A fitted model's guesses for possibly hypothetical materials (not calculations).

When the AlP0.5625As0.4375/ZnTe0.625Se0.375 heterojunction, (001) orientation, at the in-plane lattice constant of GaAs is calculated with ML-HSE06+SOC (remark: this method failed a lab check), the conduction band offset (ZnSe0.375Te0.625 relative to AlAs0.4375P0.5625) is 0.54 eV.
When In0.25Ga0.75N/Mg0.25Cd0.125Zn0.625O on GaN(10−10) is calculated with ML-HSE06+SOC (remark: this method failed a lab check), the conduction band offset (Mg0.25Cd0.125Zn0.625O relative to In0.25Ga0.75N) is 0.26 eV.
When the Ge0.25Si0.75/Hg0.25Cd0.125Mg0.625S heterojunction, (001) orientation, at the in-plane lattice constant of GaAs is calculated with ML-HSE06+SOC (remark: this method failed a lab check), the conduction band offset (Hg0.25Cd0.125Mg0.625S relative to Si0.75Ge0.25) is 0.04 eV.
We ran ML-HSE06+SOC on the Al0.3125Ga0.6875As0.9375P0.0625/InP heterojunction, (001) orientation, at the in-plane lattice constant of In0.4375Ga0.5625P (remark: this method failed a lab check) and found that its conduction band offset (InP relative to Al0.3125Ga0.6875As0.9375P0.0625) is -0.43 eV.
We ran ML-HSE06+SOC on the Ga0.875Al0.125Sb/Al0.875Ga0.125As0.5Sb0.5 heterojunction, (001) orientation, at the in-plane lattice constant of In0.5625Ga0.4375As (remark: this method failed a lab check) and found that its conduction band offset (Al0.875Ga0.125As0.5Sb0.5 relative to Al0.125Ga0.875Sb) is -0.02 eV.
When ZnS0.125Se0.875/Al0.125Ga0.875As0.75P0.25 on GaAs(110) is calculated with ML-HSE06+SOC (remark: this method failed a lab check), the conduction band offset (Al0.125Ga0.875As0.75P0.25 relative to ZnS0.125Se0.875) is 0.14 eV.
We ran ML-HSE06+SOC on the In0.125Al0.8125Ga0.0625As0.1875P0.8125/AlSb0.9375As0.0625 heterojunction, (110) orientation, at the in-plane lattice constant of AlSb (remark: this method failed a lab check) and found that its conduction band offset (AlAs0.0625Sb0.9375 relative to In0.125Al0.8125Ga0.0625As0.1875P0.8125) is 1.07 eV.
When Cd0.25Mg0.75S/Si0.59375Ge0.40625 on Si0.25Ge0.75(001) is calculated with ML-HSE06+SOC (remark: this method failed a lab check), the conduction band offset (Si0.59375Ge0.40625 relative to Cd0.25Mg0.75S) is -0.31 eV.
We ran ML-HSE06+SOC on GaAs0.375Sb0.625/GaAs on InP(001) (remark: this method failed a lab check) and found that its conduction band offset (GaAs relative to GaAs0.375Sb0.625) is -0.30 eV.
We ran ML-HSE06+SOC on the ZnS0.3125Se0.1875Te0.5/Al0.375Ga0.625As0.9375Sb0.0625 heterojunction, (110) orientation, at the in-plane lattice constant of Al0.9375Ga0.0625As (remark: this method failed a lab check) and found that its conduction band offset (Al0.375Ga0.625As0.9375Sb0.0625 relative to ZnS0.3125Se0.1875Te0.5) is -0.08 eV.
When Si0.53125Ge0.46875/Si0.59375Ge0.40625 on Si0.5Ge0.5(001) is calculated with ML-HSE06+SOC (remark: this method failed a lab check), the conduction band offset (Si0.59375Ge0.40625 relative to Si0.53125Ge0.46875) is -0.05 eV.
We ran ML-HSE06+SOC on the Ge0.90625Si0.09375/Ge0.28125Si0.71875 heterojunction, (110) orientation, at the in-plane lattice constant of Si0.03125Ge0.96875 (remark: this method failed a lab check) and found that its conduction band offset (Si0.71875Ge0.28125 relative to Si0.09375Ge0.90625) is -0.28 eV.
When the Ga0.625In0.375P/In0.3125Al0.4375Ga0.25As0.625P0.375 heterojunction, (001) orientation, at the in-plane lattice constant of GaAs0.1875P0.8125 is calculated with ML-HSE06+SOC (remark: this method failed a lab check), the conduction band offset (In0.3125Al0.4375Ga0.25As0.625P0.375 relative to In0.375Ga0.625P) is -0.20 eV.
When In0.1875Al0.0625Ga0.75As/Zn0.875Mg0.125Se on GaSb(001) is calculated with ML-HSE06+SOC (remark: this method failed a lab check), the conduction band offset (Zn0.875Mg0.125Se relative to In0.1875Al0.0625Ga0.75As) is 0.55 eV.
When the Ge0.90625Si0.09375/MgSe0.1875S0.8125 heterojunction, (001) orientation, at the in-plane lattice constant of GaAs0.625Sb0.375 is calculated with ML-HSE06+SOC (remark: this method failed a lab check), the conduction band offset (MgS0.8125Se0.1875 relative to Si0.09375Ge0.90625) is 0.65 eV.
We ran ML-HSE06+SOC on the Ge/In0.1875Ga0.8125As0.6875Sb0.3125 heterojunction, (001) orientation, at the in-plane lattice constant of Sn (remark: this method failed a lab check) and found that its conduction band offset (In0.1875Ga0.8125As0.6875Sb0.3125 relative to Ge) is 0.10 eV.
We ran ML-HSE06+SOC on the Ga0.0625In0.9375Sb/Cd0.75Hg0.25Te heterojunction, (001) orientation, at the in-plane lattice constant of In0.8125Ga0.1875Sb (remark: this method failed a lab check) and found that its conduction band offset (Hg0.25Cd0.75Te relative to In0.9375Ga0.0625Sb) is 0.19 eV.
We ran ML-HSE06+SOC on the Al0.75Ga0.25As0.625Sb0.375/In0.375Al0.625As0.9375P0.0625 heterojunction, (001) orientation, at the in-plane lattice constant of InP (remark: this method failed a lab check) and found that its conduction band offset (In0.375Al0.625As0.9375P0.0625 relative to Al0.75Ga0.25As0.625Sb0.375) is -0.23 eV.
We ran ML-HSE06+SOC on the GaSb/Al0.125In0.875Sb heterojunction, (001) orientation, at the in-plane lattice constant of InSb (remark: this method failed a lab check) and found that its conduction band offset (In0.875Al0.125Sb relative to GaSb) is 0.24 eV.
We ran ML-HSE06+SOC on the In0.0625Ga0.9375As0.125Sb0.875/Cd0.625Hg0.375S heterojunction, (001) orientation, at the in-plane lattice constant of GaAs (remark: this method failed a lab check) and found that its conduction band offset (Hg0.375Cd0.625S relative to In0.0625Ga0.9375As0.125Sb0.875) is -0.91 eV.
We ran ML-HSE06+SOC on AlSb/AlAs0.125Sb0.875 on AlP(001) (remark: this method failed a lab check) and found that its conduction band offset (AlAs0.125Sb0.875 relative to AlSb) is 0.06 eV.
We ran ML-HSE06+SOC on the Al0.1875Ga0.8125As0.5625P0.4375/Zn0.125Mg0.875S0.875Se0.125 heterojunction, (001) orientation, at the in-plane lattice constant of GaAs (remark: this method failed a lab check) and found that its conduction band offset (Zn0.125Mg0.875S0.875Se0.125 relative to Al0.1875Ga0.8125As0.5625P0.4375) is 0.08 eV.
We ran ML-HSE06+SOC on the InAs/In0.8125Al0.1875As0.25P0.75 heterojunction, (001) orientation, at the in-plane lattice constant of In0.875Ga0.125P (remark: this method failed a lab check) and found that its conduction band offset (In0.8125Al0.1875As0.25P0.75 relative to InAs) is 0.61 eV.
We ran ML-HSE06+SOC on the Cd0.3125Hg0.6875Se/Cd0.75Hg0.25Te heterojunction, (110) orientation, at the in-plane lattice constant of MgSe0.125Te0.875 (remark: this method failed a lab check) and found that its conduction band offset (Hg0.25Cd0.75Te relative to Hg0.6875Cd0.3125Se) is 1.22 eV.
We ran ML-HSE06+SOC on the InAs/In0.0625Al0.625Ga0.3125As0.875Sb0.125 heterojunction, (110) orientation, at the in-plane lattice constant of InAs (remark: this method failed a lab check) and found that its conduction band offset (In0.0625Al0.625Ga0.3125As0.875Sb0.125 relative to InAs) is 0.60 eV.
We ran ML-HSE06+SOC on the In0.8125Ga0.1875As0.6875P0.3125/Cd0.8125Zn0.1875Se heterojunction, (110) orientation, at the in-plane lattice constant of Zn0.75Mg0.25Te (remark: this method failed a lab check) and found that its conduction band offset (Zn0.1875Cd0.8125Se relative to In0.8125Ga0.1875As0.6875P0.3125) is 0.33 eV.
When the In0.4375Ga0.5625As0.0625P0.9375/Al0.25Ga0.75As0.8125P0.1875 heterojunction, (110) orientation, at the in-plane lattice constant of Ge is calculated with ML-HSE06+SOC (remark: this method failed a lab check), the conduction band offset (Al0.25Ga0.75As0.8125P0.1875 relative to In0.4375Ga0.5625As0.0625P0.9375) is 0.10 eV.
When the AlP/GaSb0.25P0.75 heterojunction, (110) orientation, at the in-plane lattice constant of Ge is calculated with ML-HSE06+SOC (remark: this method failed a lab check), the conduction band offset (GaP0.75Sb0.25 relative to AlP) is 0.48 eV.
When the In0.4375Al0.5625As0.4375Sb0.5625/AlSb0.75As0.25 heterojunction, (001) orientation, at the in-plane lattice constant of InAs is calculated with ML-HSE06+SOC (remark: this method failed a lab check), the conduction band offset (AlAs0.25Sb0.75 relative to In0.4375Al0.5625As0.4375Sb0.5625) is 0.23 eV.
When the GaP0.25As0.75/In0.125Ga0.875P0.8125Sb0.1875 heterojunction, (001) orientation, at the in-plane lattice constant of GaAs is calculated with ML-HSE06+SOC (remark: this method failed a lab check), the conduction band offset (In0.125Ga0.875P0.8125Sb0.1875 relative to GaAs0.75P0.25) is 0.15 eV.
We ran ML-HSE06+SOC on the AlP/Ga0.75In0.25As heterojunction, (001) orientation, at the in-plane lattice constant of In0.5Ga0.5P (remark: this method failed a lab check) and found that its conduction band offset (In0.25Ga0.75As relative to AlP) is 0.07 eV.
We ran ML-HSE06+SOC on the Si0.46875Ge0.46875Sn0.0625/Ge0.375Si0.625 heterojunction, (001) orientation, at the in-plane lattice constant of Si0.5Ge0.5 (remark: this method failed a lab check) and found that its conduction band offset (Si0.625Ge0.375 relative to Si0.46875Ge0.46875Sn0.0625) is -0.14 eV.